Estimated by a model fitted to DFT

Ni (111)/AlP (110) interface; ML-r2SCAN+rVV10 (remark: this method failed a lab check: work of separation); ideal work of separation (W_sep): 2.51 J/m2
ZnRh2O4 (100)/CsF (100) interface; ML-r2SCAN+rVV10; ideal work of separation (W_sep): 1.13 J/m2
W2B (101)/TmMg (100) interface; ML-r2SCAN+rVV10; ideal work of separation (W_sep): 3.78 J/m2
NbGa3 (001)/TiAl3 (101) interface; ML-r2SCAN+rVV10; ideal work of separation (W_sep): 3.09 J/m2